# Output of a DFT surrogate for materials that may not exist (not simulated directly)

| formula | theory | remark | electron barrier [eV] |
|---|---|---|---|
| Fddd TiSi2(010) on R-3m GeSb2Te4(0001) | ML-r2SCAN+rVV10 with HSE06 band edges | this method failed a lab check | -0.03 |
| Bi(0001) [R$\bar{3}$m] contact to RbLaO$_2$(10$\bar{1}$4) [R$\bar{3}$m] | ML-r2SCAN+rVV10 with HSE06 band edges | this method failed a lab check | 3.14 |
| WSi$_2$(110) [I4/mmm] contact to BaMg$_2$P$_2$(10$\bar{1}$1) [P$\bar{3}$m1] | ML-r2SCAN+rVV10 with HSE06 band edges | this method failed a lab check | 0.36 |
| CoB(001) [Pnma] contact to ZrCoBi(110) [F$\bar{4}$3m] | ML-r2SCAN+rVV10 with HSE06 band edges | this method failed a lab check | 0.52 |
| Hf$_3$Si$_2$(110) [P4/mbm] contact to CaCd$_2$As$_2$(10$\bar{1}$1) [P$\bar{3}$m1] | ML-r2SCAN+rVV10 with HSE06 band edges | this method failed a lab check | 0.25 |
| CuS$_2$(100) [Pa$\bar{3}$] contact to CaPtF$_6$(10$\bar{1}$1) [R$\bar{3}$] | ML-r2SCAN+rVV10 with HSE06 band edges | this method failed a lab check | 1.59 |
| WP$_2$(021) [Cmc2$_1$] contact to LiNbO$_3$(11$\bar{2}$0) [R3c] | ML-r2SCAN+rVV10 with HSE06 band edges | this method failed a lab check | 0.85 |
| NiAl(110) [Pm$\bar{3}$m] contact to NaBr(100) [Fm$\bar{3}$m] | ML-r2SCAN+rVV10 with HSE06 band edges | this method failed a lab check | 2.76 |
| Fe(100) [Im$\bar{3}$m] contact to KNbO$_3$(010) [Amm2] | ML-r2SCAN+rVV10 with HSE06 band edges | this method failed a lab check | -0.07 |
| ScS(100) [Fm$\bar{3}$m] contact to CdSe(10$\bar{1}$0) [P6$_3$mc] | ML-r2SCAN+rVV10 with HSE06 band edges | this method failed a lab check | -0.28 |
| P63/mmc Ti3Al(0001) on P4/nmm BaHI(001) | ML-r2SCAN+rVV10 with HSE06 band edges | this method failed a lab check | 0.77 |
| PdTe$_2$(0001) [P$\bar{3}$m1] contact to SrGa$_2$Te$_4$(010) [Cccm] | ML-r2SCAN+rVV10 with HSE06 band edges | this method failed a lab check | 0.61 |